Estimated by a model fitted to DFT

ML-predicted r2SCAN+rVV10 gives TiAl(101) on Mo5Si3(101) (W5Si3 structure) (remark: this method has passed no lab check, and failed one on pairs that react) a work of separation of 4.04 J/m².
ML-predicted r2SCAN+rVV10 predicts that P6/mmm AlB2(10-12) on Cmcm V2B3(010) has a work of separation of 5 J/m².
ML-predicted r2SCAN+rVV10 gives cubic GeTe(100)/orthorhombic PdSe₂(001) a work of separation of 0.55 J/m².
ML-predicted r2SCAN+rVV10 gives hexagonal Ta₄AlC₃(0001)/hexagonal TaB₂(101̄1) a work of separation of 4.49 J/m².